A fitted model's guesses (not calculations)

- V3CrFe4O16 [Pc], (010) surface, from the bulk band edges: ML-DFT-HSE06 ionization potential 8.12 eV
- Pb₅MgTi₂Nb₂O₁₅ [Cm]: ML-DFT-r2SCAN electronic dielectric permittivity ε_el (r2SCAN meta-GGA) 6.00
- Er₄Pd₃Cu [Im3̄m]: ML-DFT-r2SCAN ħω_p 5.65 eV
- Sr₅InSi₂(213) [I4/mcm]: ML-RPBE RPBE adsorption energy of N -0.71 eV
- Mn₂W₃Zn(001) [P4/nmm]: ML-DFT-r2SCAN surface energy 1.24 J/m^2
- CeAgSe₂ [I4₁md], neutral Se monovacancy (VSe), under selenium-rich conditions: ML-r2SCAN+rVV10 defect formation enthalpy ΔH_f 3.05 eV
- CrAu₃(101̄2) [P6₃/mmc]: ML-DFT-r2SCAN workfunction 4.80 eV
- KLa₂F₇(011̄2) [R3̄m]: ML-DFT-r2SCAN ionization potential 8.04 eV
- K₂Mg₂In₃O₈ [P1]: ML-r2SCANh static ε_r 9.7
- Fd3̄m Lu₂Sn₂O₇(110) with a R3̄m RbErS₂(101̄4) overlayer: ML-r2SCAN+rVV10 (remark: this method failed a lab check) ideal work of separation (W_sep) 0.96 J/m^2
- Pnma NiSi(001) with a Fm3̄m Al(100) overlayer: ML-r2SCAN+rVV10 (remark: this method failed a lab check) ideal work of separation (W_sep) 2.58 J/m^2
- Ba₉Fe₂N₈ [C2/m]: ML-DFT-HSE06 estimated bandgap energy 0.11 eV